Properties predicted by machine learning for possibly hypothetical materials (not first-principles results).

With ML-DFT-r2SCAN, we obtain for a (01-11)-oriented trigonal K2BaBi3O9 surface (P-3m1, #164) a work function of 4.92 eV.